Machine-learning estimates, not calculations

magnesium oxide MgO (Fm3̄m), vacancy-mediated manganese diffusion on the magnesium sublattice, rock-salt, neutral; ML-DFT (r2SCAN); migration barrier 2.72 eV
fluorite CeO₂, defect pair of arsenic replacing oxygen and hafnium replacing cerium; surrogate hybrid DFT (HSE06); binding energy (As_O⁺⁵ + Hf_Ce⁰ ⇌ (As_O–Hf_Ce)⁺⁵, positive if bound) 0.97 eV
beta-SiC, defect pair of a carbon-on-silicon antisite and chromium replacing carbon; ML-hybrid DFT (HSE06); binding energy (C_Si⁰ + Cr_C⁰ ⇌ (C_Si–Cr_C)⁰, positive if bound) 2.06 eV
diamond cubic Si (Fd3̄m), defect pair of a substitutional silver dopant and a substitutional tellurium dopant; estimated hybrid DFT (HSE06); binding energy (E_F = E_v + E_g/2, positive if bound) 1.68 eV